Estimated by a model fitted to DFT

ML-r²SCAN+rVV10 predicts that PtTe (0001) on Sc2O2S (0001) (remark: this method failed a lab check: work of separation) has a work of interfacial separation of 0.31 J/m2.
ML-r²SCAN+rVV10 predicts that NiGe (210) (MnP structure) covered by Au (111) (remark: this method has passed no lab check, and failed one on pairs that react) has a work of separation (WoS) of 2.09 J/m2.
ML-r²SCAN+rVV10 gives RuAl (110) on Ta6S (100) a work of interfacial separation of 4.03 J/m2.
ML-r²SCAN+rVV10 predicts that Cmmm Ta5B6(010) on Fm-3m MnS(100) (remark: this method failed a lab check: work of separation) has a work of interfacial separation of 1.66 J/m2.